Rough figures, taken from calculations and perturbed at random.

The value we adopt for the approximate r2SCAN vacancy formation energy of Pt migration by the vacancy mechanism in Ir (Fm-3m, fcc, on Ir's site, paired with a vacancy of Ir) is 1.74 eV.
Property: partition energy (inside Si0.5Ge0.5 less inside Ge); system: lead replacing germanium or silicon at the interface of Si₀.₅Ge₀.₅ grown on (001)-oriented germanium (1.55×10¹⁴ per cm²) (remark: the alloy is an ordered stand-in); approximate HSE06 value: -0.01 eV.
Property: electron barrier from the lower sheet into the upper; system: a BiTeBr/WSeS heterobilayer; approximate r2SCAN+rVV10 with HSE06 band edges value: about -1.29 eV.
Our approximate HSE06 + SOC estimate of the electron barrier from the first layer into the second for In0.75Ga0.25As/In0.0625Al0.9375Sb on GaSb(001) is 1.52 eV.
What does approximate r2SCAN give for the segregation energy at the deepest site of Cu in Ni at 600 K? -0.17 eV.
The short answer is that the approximate HSE06 metastable transition level above valence band (+4/+3) for the S(O)-Li(Ga) associate in beta-Ga₂O₃ (C2/m, no. 12) (remark: Li_Ga–S_O(+4) has rearranged away from the named sites) is about 2.34 eV.
Turning to a MoSSe/WSSe heterobilayer (remark: this method failed a lab check: barrier for holes), the approximate r2SCAN+rVV10 with HSE06 band edges hole barrier from the lower sheet into the upper amounts to about 0.21 eV.
In the approximate HSE06 description of N on O's site next to interstitial H in bixbyite In2O3 (Ia-3) (remark: N_O–H_i(+4) may not be converged), the transition level below conduction band (+4/+3) is 1.47 eV.
For the work of separation of the orthorhombic MoP₂ (010)/orthorhombic ZrO₂ (100) interface (remark: this method failed a lab check: work of separation), approximate r2SCAN+rVV10 yields about 0.01 J/m².
Entry for the In₀.₂₅Al₀.₁₂₅Ga₀.₆₂₅N/Ga₀.₃₁₂₅Al₀.₆₈₇₅N interface, (0001) orientation, at the in-plane lattice constant of GaN (remark: this method failed a lab check: barrier for holes): approximate HSE06 + SOC hole barrier from the first layer into the second = 0.66 eV.
In this work, the binding energy (positive if they attract) (between neutral defects) for the Sc(Hf)-In(Hf) associate in baddeleyite-type HfO₂ at the approximate HSE06 level is 0.19 eV.
In approximate HSE06, the transition level below conduction band (+1/0) associated with the V(O)-C(N) associate in sinoite (Si₂N₂O) is about 4.95 eV.
Evaluating the partition energy (inside In0.5Ga0.5P less inside GaAs) for As- or P-site Te at the In₀.₅Ga₀.₅P-on-GaAs(001) interface (1.56×10¹⁴ per cm²) with approximate HSE06 gives 0.13 eV.
We consider the S(C)-Be(C) associate in cubic C (Fd3̄m, no. 227), for which the approximate HSE06 binding energy (positive if they attract) (between neutral defects) is 8.8 eV.
The approximate HSE06 number for the segregation energy (from the interior of AlN) of Cd in place of Al or Ga at the interface of AlN on GaN(0001) (2.85×10¹⁴ per cm²) is -0.02 eV.
The approximate HSE06 value of the binding energy (positive if they attract) (between neutral defects) for the Ta(Zr)-C(O) associate in monoclinic ZrO₂ is about 2.9 eV.
Within the approximate r2SCAN+rVV10 approximation, the unrelaxed work of separation for ML ZrSe₃ supported on In (101) (remark: the sheet didn't stay whole) takes the value 1.1 J/m².
